# Properties predicted by machine learning for known or invented materials (not calculations)

compound	method	remark	Young's modulus E [GPa]
amorphous Si7Te93	ML-r2SCAN+rVV10	a learned potential made the glass	18.4
a-B$_{0.62}$Si$_{0.16}$Ti$_{0.14}$La$_{0.08}$O$_{1.65}$	ML-r2SCAN+rVV10	a learned potential made the glass	48.3